| formula | method | shortest interfacial contact distance [Å] |
|---|---|---|
| hexagonal Mg(0001) on top of orthorhombic GeAsSe(001) | ML-r2SCAN+rVV10 | 2.6 |
| rhombohedral Bi4Se3(0001) on top of rock-salt LiH(100), lattice match 2 | ML-r2SCAN+rVV10 | 3.0 |
| cubic V3Si(110) on top of monoclinic Ag2ZnSiO4(010) | ML-r2SCAN+rVV10 | 1.9 |
| Pm-3m ScPt3(111) on Fm-3m Ag(110) | ML-r2SCAN+rVV10 | 2.7 |